Machine-learning estimates, not calculations

- rhombohedral oxyfluoride-structured YOF(0001) with a Sr(111) overlayer: ML-predicted r2SCAN+rVV10 (remark: this method failed a lab check: a work of adhesion's change between two substrates) reversible work per unit area to separate the interface into two free surfaces 0.5 J/m^2
- orthorhombic Ir₂Si(001) on antifluorite Ir₂P(111): ML-predicted r2SCAN+rVV10 work per unit area to separate the interface into two free surfaces 3.5 J/m^2
- tetragonal Mo₅Si₃(110) on cubic TiPtGe(110): ML-predicted r2SCAN+rVV10 (remark: this method failed a lab check: work of separation) work per unit area to separate the interface into two free surfaces 3.8 J/m^2
- InSe(0001) (P6₃/mmc) on α-ThSiO₄(100): ML-predicted r2SCAN+rVV10 work per unit area to separate the interface into two free surfaces 0.3 J/m^2
- monoclinic Pt₃Si(101̄) on tetragonal ZnSiAs₂(110): ML-predicted r2SCAN+rVV10 (remark: this method failed a lab check: work of separation) work per unit area to separate the interface into two free surfaces 1.9 J/m^2
- hexagonal NbSe₂(0001) on rock-salt PaAs(100): ML-predicted r2SCAN+rVV10 work per unit area to separate the interface into two free surfaces 1.6 J/m^2
- corundum-type Mg₄Nb₂O₉(0001) on orthorhombic YAlO₃(110): ML-predicted r2SCAN+rVV10 work per unit area to separate the interface into two free surfaces 2 J/m^2
- P21/m HfSe3(001) on R-3m NaTmS2(10-14): ML-predicted r2SCAN+rVV10 work per unit area to separate the interface into two free surfaces 0.4 J/m^2
- scheelite-structured CaMoO₄(112) with an Y(0001) overlayer: ML-predicted r2SCAN+rVV10 (remark: this method failed a lab check: a work of adhesion's change between two substrates) reversible work per unit area to separate the interface into two free surfaces 3 J/m^2
- tetragonal Mo₅Si₃(101) on monoclinic TaSe₃(001): ML-predicted r2SCAN+rVV10 work per unit area to separate the interface into two free surfaces 1.9 J/m^2
- hexagonal PtSb(101̄1) on cubic Mo₃Si(110): ML-predicted r2SCAN+rVV10 work per unit area to separate the interface into two free surfaces 3.9 J/m^2
- spinel-structured MgAl₂O₄(001) with an In(101) overlayer: ML-predicted r2SCAN+rVV10 (remark: this method failed a lab check: a work of adhesion's change between two substrates) reversible work per unit area to separate the interface into two free surfaces 0.4 J/m^2
- tetragonal Ta₂B(101) on tetragonal TiAlN₂(001) [rock salt (100)]: ML-predicted r2SCAN+rVV10 work per unit area to separate the interface into two free surfaces 4 J/m^2
- rhombohedral CaPtF₆(011̄2) on orthorhombic InSbS₃(001): ML-predicted r2SCAN+rVV10 work per unit area to separate the interface into two free surfaces 0.2 J/m^2
- cubic ScAl₃(110) on double perovskite Ca₃WO₆(101̄): ML-predicted r2SCAN+rVV10 (remark: this method failed a lab check: work of separation) work per unit area to separate the interface into two free surfaces 1.9 J/m^2
- hexagonal Zr(101̄0) on trigonal IrGe₄(101̄1): ML-predicted r2SCAN+rVV10 work per unit area to separate the interface into two free surfaces 3.5 J/m^2